Compound  Symmetry  Functional  Remark  Predicted hydrostatic deformation potential of the gap (dE_g/dlnV) [eV]
C₂H₃KS₃  No. 14  ML-r²SCAN+rVV10  -  0.8
Co₂CeSi₂BO₉  No. 144  ML-r²SCAN+U  -  1.9
PdSrCaF₆  No. 146  ML-DFT (r2SCAN)  -  -0.3
CuScCaO₂  No. 59  ML-r²SCAN+U  -  0.3
Na₃H₂As₂O₈  No. 15  ML-r²SCAN+rVV10  -  -2.0
NbRbSe₂  No. 194  ML-r²SCAN+rVV10  -  -0.7
TiSnLa₂O₆  No. 148  ML-DFT (r2SCAN)  -  6.0
TiBa₃O₆  No. 12  ML-DFT (r2SCAN)  -  -0.8
Ta₂Ho₃Nd₃O₁₄  No. 31  ML-DFT (r2SCAN)  4f levels left out  -0.1
MnBa₂Se₃  No. 62  ML-r²SCAN+rVV10  -  2.1
Ga₂Mn₂Y₂RaBaS₁₀  No. 140  ML-DFT (r2SCAN)  -  2.2
YbBi2O4I  P4/mmm  ML-DFT (r2SCAN)  -  -4.2